Properties predicted by machine learning for known or invented materials (not calculations):

Calculations on the Lu6Ti4O17 (10-1) surface (P2/c, no. 13) (from the bulk band edges) with ML-r2SCAN yield an E_vac − E_VBM of 6.47 eV.

Calculations on the Au2Se (221) surface (Pn-3m, no. 224) (from the bulk band edges) with ML-r2SCAN+rVV10 yield an E_vac − E_VBM of 6.27 eV.

With ML-HSE06, we obtain for the LiNiMnO4 (001) surface (Imma, no. 74) (from the bulk band edges) an E_vac − E_VBM of 7.11 eV.

Calculations on the Ge3O4 (010) surface (Pbam, no. 55) (from the bulk band edges) with ML-r2SCAN yield an E_vac − E_VBM of 5.35 eV.

Calculations on the (101) surface of MgSnP2 (I-42d) (from the bulk band edges) with ML-HSE06 yield an E_vac − E_VBM of 5.09 eV.

With ML-HSE06, we obtain for a (010)-oriented surface of Eu(BH4)2 (europium borohydride) (Pbcn, no. 60) (from the bulk band edges) an E_vac − E_VBM of 5.09 eV.

Calculations on the Cr2ZrGeSe6 (100) surface (Fdd2, no. 43) (from the bulk band edges) with ML-r2SCAN yield an E_vac − E_VBM of 5.29 eV.

With ML-r2SCAN, we obtain for the ZnThF6 (10-11) surface (R-3, no. 148) (from the bulk band edges) an E_vac − E_VBM of 9.58 eV.

Calculations on the CsScW2O8 (10-11) surface (P-3m1, no. 164) (from the bulk band edges) with ML-HSE06 yield an E_vac − E_VBM of 8.68 eV.

Calculations on the MgCoCrS4 (101) surface (Imma, no. 74) (from the bulk band edges) with ML-HSE06 yield an E_vac − E_VBM of 5.31 eV.

With ML-HSE06, we obtain for the Ca3AlAs3 (201) surface (Cmce, no. 64) (from the bulk band edges) an E_vac − E_VBM of 3.93 eV.

With ML-r2SCAN, we obtain for the (11-1) surface of Bi2Ge2O7 (P21/c) (from the bulk band edges) an E_vac − E_VBM of 5.97 eV.

With ML-HSE06, we obtain for the Sb2TeS2 (10-17) surface (R-3m, no. 166) (from the bulk band edges) an E_vac − E_VBM of 5.29 eV.

With ML-HSE06, we obtain for the Sr11Sn2Sb2O14 (120) surface (Pbcm, no. 57) (from the bulk band edges) an E_vac − E_VBM of 3.20 eV.

Calculations on the (013) surface of GdAlO3 (Pnma) (from the bulk band edges) with ML-HSE06 yield an E_vac − E_VBM of 7.88 eV.

Calculations on the SmGaO3 (01-15) surface (R-3, no. 148) (from the bulk band edges) with ML-HSE06 (remark: 4f levels left out) yield an E_vac − E_VBM of 7.42 eV.

With ML-HSE06, we obtain for the (001) surface of CaHfGe2O7 (C2) (from the bulk band edges) an E_vac − E_VBM of 9.49 eV.

With ML-r2SCAN, we obtain for the (100) surface of Rb2IrH7 (C2/c) (from the bulk band edges) an E_vac − E_VBM of 5.10 eV.

Calculations on the Cs2TlVOF5 (001) surface (I4mm, no. 107) (from the bulk band edges) with ML-HSE06 yield an E_vac − E_VBM of 4.48 eV.

With ML-r2SCAN+rVV10, we obtain for the Cs2HgTe (110) surface (Fm-3m, no. 225) (from the bulk band edges) an E_vac − E_VBM of 3.74 eV.

With ML-r2SCAN+rVV10, we obtain for the Mg3CdTe4 (210) surface (P-43m, no. 215) (from the bulk band edges) an E_vac − E_VBM of 6.32 eV.

With ML-r2SCAN, we obtain for the LaTeF (10-12) surface (P63/mmc, no. 194) (from the bulk band edges) an E_vac − E_VBM of 4.58 eV.

Calculations on the Zr3Ni2Sn3Pb3S12 (010) surface (Cc, no. 9) (from the bulk band edges) with ML-HSE06 yield an E_vac − E_VBM of 5.20 eV.

Calculations on a (10-2)-oriented surface of TlFeO(CO3) (P21/c, no. 14) (from the bulk band edges) with ML-r2SCAN yield an E_vac − E_VBM of 6.04 eV.

Calculations on the K2MnAs2O6 (001) surface (P21, no. 4) (from the bulk band edges) with ML-HSE06 yield an E_vac − E_VBM of 5.08 eV.

With ML-r2SCAN, we obtain for the (10-1) surface of InTaGeO5 (C2/c) (from the bulk band edges) an E_vac − E_VBM of 6.06 eV.

With ML-r2SCAN+U, we obtain for the Ba2V2F11 (101) surface (P-4, no. 81) (from the bulk band edges) an E_vac − E_VBM of 6.09 eV.

Calculations on the (010) surface of P2H5NbN2O5 (P21/c) (from the bulk band edges) with ML-HSE06 yield an E_vac − E_VBM of 7.24 eV.

With ML-HSE06, we obtain for the Cs6H5F (001) surface (C2/m, no. 12) (from the bulk band edges) an E_vac − E_VBM of 3.47 eV.

With ML-HSE06, we obtain for the Li2SnTe2O (100) surface (Cmc21, no. 36) (from the bulk band edges) an E_vac − E_VBM of 5.55 eV.

Calculations on the C11H12O4 (010) surface (Cc, no. 9) (from the bulk band edges) with ML-HSE06 yield an E_vac − E_VBM of 6.18 eV.

With ML-r2SCAN, we obtain for the La2ZnZrO6 (010) surface (P21/c, no. 14) (from the bulk band edges) an E_vac − E_VBM of 6.07 eV.